Estimated by a model fitted to DFT

## interface between Mo(110) and B-terminated TaB<sub>2</sub>(0001)
estimated r²SCAN+rVV10 results
remark: this method has passed no lab check, and failed one on pairs that react
ideal work of separation (W<sub>sep</sub>): 4.75 J m-2

## IrGe(011) on top of LaZn<sub>5</sub>(10-10)
estimated r²SCAN+rVV10 results
separation work: 3.03 J m-2